Throughout this document, values are a machine-learned model's estimates of what the named functional would produce, not calculations or measurements. Some random noise has been added.

Question: For arsenic on a host lattice site at the buried interface of V3Ge-covered SiGe(110) (remark: an idealized interface), what is the segregation energy (negative when the best interface site is more stable than a site inside the semiconductor) in estimated r²SCAN? Answer: -0.9 eV.
For the Pt/Si(110) heterointerface hosting an interstitial oxygen atom (remark: an idealized interface), the dopant segregation energy (positive if the dopant prefers the semiconductor interior to every interface site) at the estimated r²SCAN level of theory is -1.5 eV.
The table lists the estimated r²SCAN dopant segregation energy (best interface site relative to the semiconductor interior, negative if the interface is preferred) for beryllium at a site normally held by Ge located at the Ge(110)/V boundary (remark: an idealized interface) as -0.33 eV.
For an interface between Zr2Si and Ge(111) containing an extra titanium atom between lattice sites (remark: an idealized interface), the segregation energy (final minus initial energy as the dopant leaves the semiconductor interior for the best interface site) expected from estimated r²SCAN is -3.17 eV.
The predicted segregation energy for nitrogen at an interstitial site at the Pb/Si(001) interface (remark: an idealized interface), using estimated r²SCAN, is -1.6 eV.
We consider one vanadium atom in an interstitial position placed at the YTe-on-SiGe(110) interface (remark: an idealized interface), for which the estimated r²SCAN dopant segregation energy is -1.3 eV.
The entry for the sulfur interstitial at an interface site in the La/Si(110) stack (remark: an idealized interface) records the estimated r²SCAN best-site segregation energy (interface minus semiconductor interior) as -4.8 eV.
In estimated r²SCAN, the segregation energy (negative when the best interface site is more stable than a site inside the semiconductor) associated with substitutional boron on the Si site at the interface of Ni3Sn4 on Si(001) (remark: an idealized interface) is about -0.99 eV.
System: a single magnesium atom replacing Si located at the Si(001)/LaCu2 (relaxed from COD 1524225) boundary (remark: an idealized interface); functional: estimated r²SCAN; interfacial dopant segregation energy: -3.5 eV.
According to estimated r²SCAN, the dopant segregation energy (positive if the dopant prefers the semiconductor interior to every interface site) for one gallium atom in place of a host Si atom at the interface that Si(111) forms with La (remark: an idealized interface) equals -1.3 eV.
The segregation energy (best interface site versus semiconductor bulk, negative values favour pile-up) that estimated r²SCAN assigns to the Se_Ge substitutional defect at the interface that Ge(001) forms with Er3Si5 (remark: an idealized interface) is about -3.61 eV.
Modelling a single beryllium atom replacing Si placed at the ZrIr2-on-Si(001) interface (remark: an idealized interface) with estimated r²SCAN, one finds that the interfacial dopant segregation energy is about -2.22 eV.
Our estimated r²SCAN estimate of the dopant segregation energy (positive if the dopant prefers the semiconductor interior to every interface site) for the bismuth-on-Si substitution at the interface of TiRh3 (relaxed from COD 1537861) on Si(001) (remark: an idealized interface) is -0.9 eV.
Entry for the Hf0.6Mg0.4O1.6/Si(001) interface with the aluminum interstitial (remark: an idealized interface; a learned potential made the glass): estimated r²SCAN interface segregation energy = -1.8 eV.
